Surrogate-model predictions

| Crystal | Symmetry | Case | Theory | Migration barrier [eV] |
|---|---|---|---|---|
| zircon-type ZrSiO$_{4}$ | I4$_{1}$/amd, no. 141 | Ta diffusing interstitially, net charge +5 | estimated HSE06 | 1.07 |
| SiC | P63mc | Co migration by the interstitial mechanism, 4H, charge +3 | surrogate HSE06 | 3.15 |
| polar orthorhombic HfO$_{2}$ | Pca2$_{1}$, no. 29 | vacancy-assisted diffusion of substitutional Lu on Hf sites, net charge -5 | ML-estimated HSE06 | 2.97 |
| zincblende BAs | F$\bar{4}$3m, no. 216 | La diffusing interstitially, triply positive | surrogate HSE06 | 2.18 |
| Ga2O3 | C2/m | Fe migration by the interstitial mechanism, β-phase, charge +4 | estimated r2SCAN | 0.74 |
| ZnSe | F-43m | W migration by the interstitial mechanism, zinc-blende, charge +2 | ML-predicted HSE06 | 1.11 |
| GaN | - | H diffusing interstitially, singly negative | surrogate r2SCAN | 1.6 |
| BN | P63/mmc | Pt migration by the interstitial mechanism, hexagonal, charge +2 | estimated r2SCAN | 0.64 |